Estimates, from a fitted model

# ML-estimated photoelectric work function [eV]; ML-estimated enthalpy of formation [eV/atom]
CuBi(AsSe3)2 = 5.30, -0.19
Ba2Ga3Fe4As7 = 3.03, -0.54
CeSi6 = 4.22, -0.26
HoLuO3 = 4.07, -3.9
InFe6 = 4.35, 0.03
C0.9B0.1 = 4.97, 0.06
SrZnPt2 = 3.20, -0.69
Nb2GeTe4 = 4.48, -0.55
CsIr2O4 = 3.46, -1.1
ZrS0.91Se1.09 = 5.29, -1.6
Ni0.92Co0.08Te2 = 4.68, -0.22
Cs3AlPb6SeBr16 = 4.57, -1.3
ZrC0.5187Os0.3913 = 3.76, -0.76
VN2 [P-3m1] = 4.70, -0.57
HfS0.02Se1.98 = 5.39, -1.5
Y2Ru = 2.87, -0.31